Machine-learning estimates, not calculations

| crystal | symmetry | case | theory | result |
|---|---|---|---|---|
| m-zirconium oxide | - | complex formed by a K interstitial defect and a N interstitial defect (K_i–N_i) | ML-estimated HSE06 hybrid DFT | binding energy (positive if they attract) (Fermi level at the conduction band's bottom) 0.61 eV |
| alpha-quartz silicon(IV) oxide | #154 | complex formed by a Ca dopant on a Si site and a Hf dopant on a Si site (Ca_Si–Hf_Si) | ML-HSE06 hybrid DFT | binding energy (positive if they attract) (Ca_Si(-1) + Hf_Si(0) → Ca_Si–Hf_Si(-1)) 0.51 eV |
| GaN (gallium mononitride) | - | complex formed by a Cl dopant on a N site and a Cl interstitial defect (Cl_N–Cl_i) | ML-estimated HSE06 hybrid DFT | binding energy (positive if they attract) (Cl_N(+2) + Cl_i(+1) → Cl_N–Cl_i(+3)) -0.85 eV |
| θ-Al2O3 | C2/m | Zr on Al's site next to interstitial Na | ML-HSE06 hybrid DFT | binding energy (positive if they attract) (between neutral defects) 1.77 eV |
| alpha-quartz germanium oxide | #152 | complex formed by a C dopant on an O site and a Te dopant on an O site (C_O–Te_O) | ML-HSE06 hybrid DFT | binding energy (positive if they attract) (C_O(+2) + Te_O(+1) → C_O–Te_O(+3)) 1.25 eV |
| HfO2 | Pca21 | As on O's site next to La on Hf's site | surrogate HSE06 hybrid DFT | binding energy (positive if they attract) (As_O(+5) + La_Hf(-1) → As_O–La_Hf(+4)) 1.41 eV |
| GaAs (gallium monoarsenide) | - | complex formed by a Ca dopant on a Ga site and a Si dopant on a Ga site (Ca_Ga–Si_Ga) | estimated HSE06 hybrid DFT | binding energy (positive if they attract) (Fermi level at the valence band's top) 0.38 eV |
| Si (elemental silicon) | - | complex formed by Ag on a lattice site and a Na interstitial defect (Ag_Si–Na_i) | ML-predicted HSE06 hybrid DFT | binding energy (positive if they attract) (Ag_Si(-2) + Na_i(+1) → Ag_Si–Na_i(-1)) 1.13 eV |
| 2H-molybdenum(IV) sulfide | - | complex formed by a Be dopant on a Mo site and a Ca dopant on a Mo site (Be_Mo–Ca_Mo) | estimated HSE06 hybrid DFT | binding energy (positive if they attract) (between neutral defects) 1.77 eV |
| diamond (carbon) | - | complex formed by Be on a lattice site and a Li interstitial defect (Be_C–Li_i) | ML-predicted HSE06 hybrid DFT | binding energy (positive if they attract) (Be_C(-2) + Li_i(+1) → Be_C–Li_i(-1)) 3.87 eV |
| 3C-carborundum | - | complex formed by an Al dopant on a C site and a H interstitial defect (Al_C–H_i) | ML-estimated HSE06 hybrid DFT | binding energy (positive if they attract) (between neutral defects) 2.49 eV |
| AlN (aluminium nitride) | - | complex formed by a Li dopant on an Al site and a Mn dopant on an Al site (Li_Al–Mn_Al) | surrogate HSE06 hybrid DFT | binding energy (positive if they attract) (Li_Al(-1) + Mn_Al(+1) → Li_Al–Mn_Al(0)) 1.38 eV |
| HfZrO4 | Pc | Na on Hf's site next to W on Hf's site, an ordered alloy | surrogate HSE06 hybrid DFT | binding energy (positive if they attract) (Na_Hf(-3) + W_Hf(0) → Na_Hf–W_Hf(-3)) 0.12 eV |
| zinc-blende SiGe | F-43m | Be on Ge's site next to In on Ge's site, an ordered alloy | estimated HSE06 hybrid DFT | binding energy (positive if they attract) (Be_Ge(-2) + In_Ge(-1) → Be_Ge–In_Ge(-3)) -0.54 eV |
| tetragonal strontium titanium oxide | #140 | complex formed by an O antisite on the Sr site and a Sn dopant on a Sr site (O_Sr–Sn_Sr) | surrogate HSE06 hybrid DFT | binding energy (positive if they attract) (O_Sr(-2) + Sn_Sr(+2) → O_Sr–Sn_Sr(0)) 0.71 eV |
| Ge (germanium) | - | complex formed by S on a lattice site and a Ni interstitial defect (S_Ge–Ni_i) | surrogate HSE06 hybrid DFT | binding energy (positive if they attract) (between neutral defects) 0.46 eV |
| rhombohedral lanthanum aluminum oxide | - | complex formed by a Ca dopant on an Al site and a H interstitial defect (Ca_Al–H_i) | ML-estimated HSE06 hybrid DFT | binding energy (positive if they attract) (between neutral defects) 5.25 eV |
| CaF2 | Fm-3m | Ag on Ca's site next to Li on Ca's site | ML-estimated HSE06 hybrid DFT | binding energy (positive if they attract) (Fermi level at mid-gap) -0.14 eV |
| beta-gallia | - | complex formed by a La dopant on a Ga site and a Ti dopant on a Ga site (La_Ga–Ti_Ga) | ML-estimated HSE06 hybrid DFT | binding energy (positive if they attract) (Fermi level at mid-gap) 0.2 eV |